## a-AlO1.29N0.14 on a Si3Ge substrate
ML-r2SCAN with hybrid band edges results
remark: a learned potential made the glass; this method failed a lab check
electron barrier: 1.71 eV

## a-Tm0.9Sr0.1O1.45 on a 4H-SiC substrate
ML-r2SCAN with hybrid band edges results
remark: a learned potential made the glass; this method failed a lab check; 4f levels left out
electron barrier: -0.10 eV

## a-Tm0.9Ti0.1O1.55 on a 4H-SiC substrate
ML-r2SCAN with hybrid band edges results
remark: a learned potential made the glass; this method failed a lab check; 4f levels left out
electron barrier: 0.17 eV

## a-Ga0.8Nb0.2O1.7 on a SiGe substrate
ML-r2SCAN with hybrid band edges results
remark: a learned potential made the glass; this method failed a lab check
electron barrier: 0.45 eV

## amorphous Ti0.7Sc0.3O1.85 on 4H-SiC
ML-r2SCAN with hybrid band edges results
remark: a learned potential made the glass; this method failed a lab check
electron barrier: -0.32 eV

## a-HfO1.71P0.19 on a 4H-SiC substrate
ML-r2SCAN with hybrid band edges results
remark: a learned potential made the glass; this method failed a lab check
electron barrier: 0.90 eV

## a-B2Sn2O7 on an AlGaAs2 substrate
ML-r2SCAN with hybrid band edges results
remark: a learned potential made the glass; this method failed a lab check
electron barrier: -0.59 eV

## a-Zr0.7Sm0.3O1.85 on an InGaSb2 substrate
ML-r2SCAN with hybrid band edges results
remark: a learned potential made the glass; this method failed a lab check; 4f levels left out
electron barrier: 2.57 eV